Rough figures, taken from calculations and perturbed at random.

The short answer is that the approximate HSE (-1/+1) thermodynamic transition level above the valence band edge for carbon at the oxygen position neighboring a hydrogen interstitial defect in ordered Hf₀.₅Zr₀.₅O₂ (Pc, monoclinic, ordered mixed crystal) is 2.9 eV.
Property: (0/+3) thermodynamic transition level above the valence band edge; system: C on O's site next to Zn on Ga's site in beta-Ga2O3 (C2/m); approximate HSE value: about 2.81 eV.
If you need the (0/+2) thermodynamic transition level above the valence band edge for silicon at the gallium position neighboring tin at the gallium position in InGaZnO₄ (P2/m, monoclinic, ordered mixed crystal) (remark: at or just beyond a band edge in HSE06), approximate r²SCAN gives about 1.89 eV.
Approximate PBE0 puts the (-3/-2) thermodynamic transition level above the valence band edge for an oxygen-site vacancy neighboring a hydrogen interstitial defect in ordered Hf₀.₅Zr₀.₅O₂ (Pc, monoclinic, ordered mixed crystal) at 6.48 eV.
We consider boron at the silicon position neighboring scandium at the silicon position in 4H-SiC, for which the approximate r²SCAN (-1/0) thermodynamic transition level above the valence band edge is 0.47 eV.
For the (+1/+4) thermodynamic transition level above the valence band edge of nitrogen at the oxygen position neighboring a hydrogen interstitial defect in B1 MgO (remark: N_O–H_i(+4) may not be converged), approximate r²SCAN yields -0.93 eV.
The approximate HSE prediction for the (-4/-2) thermodynamic transition level above the valence band edge of boron at the silicon position neighboring phosphorus at the silicon position in hafnon (HfSiO₄) (remark: some electrons of B_Si–P_Si(-4) may be the host's own; B_Si–P_Si(-4) may not be converged) is about 6.90 eV.
The (+2/+3) thermodynamic transition level above the valence band edge for zirconium at the indium position neighboring an oxygen-site vacancy in bixbyite In₂O₃, according to approximate PBE0, is about 2.96 eV.
The short answer is that the approximate HSE (+4/+5) thermodynamic transition level above the valence band edge for carbon at the nitrogen position in wurtzite AlN (remark: C_N(+5) may not be converged; C_N(+4) may not be converged) is 0.89 eV.
[approximate HSE] The (-1/+1) thermodynamic transition level above the valence band edge for carbon at the oxygen position neighboring a hydrogen interstitial defect in monoclinic ZrO₂ is 2.8 eV.
For reference, the approximate r²SCAN (+2/+3) thermodynamic transition level above the valence band edge for fluorine at the oxygen position neighboring nitrogen at the oxygen position in C-type Sc₂O₃ is about 1.21 eV.
When silver at the zinc position neighboring a zinc-site vacancy in zinc-blende ZnS (F4̄3m, cubic) (remark: Ag_Zn–v_Zn can rearrange into a lower defect) is treated with approximate HSE, the (-2/-1) thermodynamic transition level above the valence band edge is about 1.53 eV.
Our approximate PBE0 estimate of the (0/+2) thermodynamic transition level above the valence band edge for sulfur at the nitrogen position neighboring sulfur at the nitrogen position in BN (F4̄3m, cubic) is 4.80 eV.
The approximate HSE prediction for the (-1/0) thermodynamic transition level above the valence band edge of yttrium at the titanium position in anatase TiO₂ is 1.2 eV.
Here the (0/+2) thermodynamic transition level above the valence band edge for nitrogen at the oxygen position neighboring zinc at the tin position in cassiterite (SnO₂) is given by approximate PBE0 as 2.8 eV.
For Cl on O's site next to interstitial O in monoclinic ZrO2 (P21/c), the (-2/-1) thermodynamic transition level above the valence band edge at the approximate HSE level of theory is about 4.82 eV.
As for silicon at the indium position neighboring an indium-site vacancy in CuAu-I ordered In₀.₅Ga₀.₅As (P4̄m2, tetragonal, ordered mixed crystal), the (-1/0) thermodynamic transition level above the valence band edge with approximate HSE comes out at 0.2 eV.
Method: approximate PBE0; property: (+1/+2) thermodynamic transition level above the valence band edge; structure: silicon at the indium position neighboring an indium-site vacancy in cubic In₂O₃ (remark: the host may rearrange around Si_In–v_In(+2); the host may rearrange around Si_In–v_In(+1)); value: about 0.7 eV.
